Output of a DFT surrogate for known or invented materials (not calculations).

ML-r2SCAN predicts that the (1 0 0) FeMnCr2 surface (Fm-3m, No. 225) has a surface energy γ of 2.11 J m⁻².
ML-r2SCAN predicts that Lu3TiV2Zn3Ga9Te3 (P1) has a shear modulus of 45.7 GPa.
ML-r2SCAN predicts that AsON (P41, No. 76) has a formation enthalpy of -0.33 eV per atom.
ML-r2SCAN predicts that the a-HfO2–WSi interface (remark: a learned potential made the glass) has a rigid work of separation of 1.60 J m⁻².
ML-r2SCAN predicts that amorphous Ni70Zr19Hf11 (remark: a learned potential made the glass) has a density (d) of 9.45 g/cm^3.
ML-r²SCAN+rVV10 with HSE06 band edges predicts that Mo(100)/monolayer WSSe (S side down) (remark: this method failed a lab check) has a Schottky barrier to the conduction band of 0.61 eV.
ML-r²SCAN+U gives La4CoO8 (C2/c) a B0 of 125 GPa.
an ML model of the study of a defect (r²SCAN+rVV10, against HSE06's band edges) predicts that Pd on B's site in Ag2GaBTe4 (I-4) (remark: further charges may be stable) has a defect formation energy (DFE) with EF at the center of the band gap, under defect-favoring growth conditions of 1.17 eV.
ML-r²SCAN+rVV10 gives Ba3V2S8 (C2/c, No. 15) (remark: without LO-TO splitting) a maximum zone-center phonon frequency (no LO-TO splitting) of 521 cm⁻¹.
ML-HSE06 + spin-orbit coupling predicts that the junction between Al0.625Ga0.375N and In0.125Al0.5Ga0.375N, strained to GaN (0001) (remark: this method failed a lab check) has a valence band offset Ev(Al0.625Ga0.375N) − Ev(In0.125Al0.5Ga0.375N) of -0.19 eV.
ML-r2SCAN gives Pt3Ga5Ge (C2/c, No. 15) a Drude plasma energy ħΩ_p of 6.27 eV.
ML-r²SCAN+rVV10 with HSE06 band edges gives the cubic YMg(110)/orthorhombic InOF(011) interface (remark: this method failed a lab check) a Schottky barrier to the conduction band of -0.48 eV.